# Learned estimates of DFT results for materials that may not exist

With ML-r2SCAN+rVV10, we obtain for La3TlCo2Te8 (lanthanum thallium cobalt telluride) in P4/mmm an E-modulus of 50 GPa.
With ML-r²SCAN, we obtain for the Bi-Ni-V compound Bi2NiV in P4mm a reflectance at a wavelength of 633 nm of 58.4 %.
With ML-r²SCAN, we obtain for the Mg-Ga-Sn compound MgGa6Sn2 in C2/m an absorptance averaged over the solar spectrum in the opaque limit of 15.8 %.
With ML-r²SCAN, we obtain for Te3SnN in Pm-3m a wavelength of the dip in R(λ) of 489 nm.
Calculations on the Nb-Ir-Be compound Nb2Ir3Be in P63/mmc with ML-r²SCAN yield an E(lowest non-FM order) − E(FM) of 0 meV per magnetic atom.
With ML-r²SCAN, we obtain for Cs2SrF4 (cesium strontium fluoride) in I4/mmm an average sound speed v_avg of 1.98 km s⁻¹.
With ML-r²SCAN, we obtain for CuFeRhO4 (copper iron rhodium oxide) in Pma2 a vibrational Helmholtz energy A_vib at 298 K of 42 meV/atom.
With ML-r2SCAN+rVV10, we obtain for a neutral Zn vacancy in Zn3MnSe4 in P-43m a change in net magnetic moment per vacancy of 0.086 μB.
Calculations on La2FeSi6Pt3Rh3 in R3 with ML-r²SCAN yield an rms Fermi velocity ⟨v_F²⟩^(1/2) of 2.38 ×10⁵ m/s.
Calculations on NH4Fe(HPO4)2 in P-1 with ML-r2SCAN+U yield a valence-band separation E_v1 − E_v2 within the VBM spin channel of 0.020 eV.
With ML-r²SCAN, we obtain for Ba3Si2O7 in Ima2 an estimated change in the smallest direct energy gap per unit volumetric strain of -4.66 eV.
With ML-r²SCAN, we obtain for Mg2SiTi2CN4 in C2/m a density of states at the Fermi level of 0.060 per eV per atom.